{"formula": "La2Hf2O7(110)/Si3Ge(112) [diamond structure (110)] stack", "xc": "ML-r²SCAN+rVV10", "interface dipole [eV]": -2.1}
{"formula": "hexagonal Au1 Fe6 In4 Pt1 Ru6", "sg": "P-6m2", "xc": "ML-DFT-r2SCAN", "reflectivity (650 nm) [%]": 59}
{"formula": "orthorhombic calcium orthostannate", "sg": "Imma", "xc": "ML-DFT-r2SCAN", "highest LO frequency of the IR-active modes [cm^-1]": 658}
{"formula": "Ca2AcCeThAs5", "sg": "P-1", "xc": "ML-DFT-r2SCAN", "r²SCAN energy gap without spin-orbit interaction [eV]": 0.6}
{"formula": "V(110) on ZrN(001) (rock salt structure)", "xc": "ML-r²SCAN+rVV10", "remark": "this method failed a lab check", "Wad (capped at 2γ_metal) [J/m^2]": 3.3}
{"formula": "spinel MgTm2S4", "xc": "ML-DFT-r2SCAN", "phonon cutoff frequency [cm^-1]": 373}
{"formula": "CaYCuS3", "sg": "P21/m", "case": "(100) surface", "xc": "ML-r²SCAN+rVV10", "occupied surface-state energy relative to the VBM [eV]": 0.23}
{"formula": "Mg2In3Sn", "sg": "Fmmm", "xc": "ML-DFT-r2SCAN", "interband contribution to ε2 at 1.5 eV": 36}
{"formula": "monoclinic Bi1 S6 Y3", "sg": "P21/m", "xc": "ML-DFT-HSE06", "normal-incidence reflectance below the band gap": 0.21}
{"formula": "monoclinic Ba2 Li3 N4 V1", "sg": "C2/c", "xc": "ML-DFT-r2SCAN", "vibrational free energy at 600 K [meV per atom]": -60}
{"formula": "ZnCoS2", "sg": "P3m1", "case": "(0001) surface, from the bulk band edges", "xc": "ML-r²SCAN+rVV10", "electron affinity (EA) [eV]": 4.8}
{"formula": "triclinic F10 O6 Rb1 Re3", "sg": "P-1", "xc": "ML-r²SCAN shifted to the HSE06 gap", "photon energy at which the direct absorption coefficient reaches 1 μm⁻¹ [eV]": 5.1}
{"formula": "Zr4NiP", "sg": "P4/nbm", "xc": "ML-vdW-DF3-opt2", "mass per unit volume [g/cm³]": 6.9}
{"formula": "orthorhombic Fe1 Ge1 Li2 O4", "sg": "Pmn21", "xc": "ML-r²SCAN+U shifted to the HSE06 gap", "index of refraction at 589 nm": 1.8}
{"formula": "trigonal Cu1 Fe1 Ir1", "sg": "P-3m1", "xc": "ML-DFT-r2SCAN", "unscreened Drude plasma energy [eV]": 5.0}
{"formula": "Ca7La3Cu8", "sg": "Cmcm", "xc": "ML-DFT-r2SCAN", "volume-normalised absorption cross-section of a small spherical particle in water over 400–700 nm [μm²/μm³]": 35}